Estimates for ideal, clean interfaces

the Sc(0001)–Hf-terminated SrHfO3(010) interface was studied in ML-estimated r2SCAN+rVV10 (remark: this method failed a lab check: a work of adhesion's change between two substrates), where its W_sep equals 1.81 J m⁻². Within ML-estimated r2SCAN+rVV10, a TaNi2(112)/MgO(100) stack (remark: this method failed a lab check: work of separation) is found to have a W_sep of 1.26 J m⁻². a Ti2AlC(0001)/RuAs2(001) stack was studied in ML-estimated r2SCAN+rVV10 (remark: this method failed a lab check: work of separation), where its W_sep equals 4.55 J m⁻². a SrNb4O6(001)/NiMnSb(100) stack was studied in ML-estimated r2SCAN+rVV10, where its W_sep equals 2.25 J m⁻². Within ML-estimated r2SCAN+rVV10, a NbGa3(001)/CuSe2(010) stack is found to have a W_sep of 2.03 J m⁻². a KZnF3(110)/TlBiS2(10-14) stack was studied in ML-estimated r2SCAN+rVV10, where its W_sep equals 0.46 J m⁻². an YSi(001)/NiB(010) stack was studied in ML-estimated r2SCAN+rVV10, where its W_sep equals 2.24 J m⁻². Pnma CaH2(011) on Pmn21 Cu2MgSiS4(010) was studied in ML-estimated r2SCAN+rVV10, where its W_sep equals 0.94 J m⁻².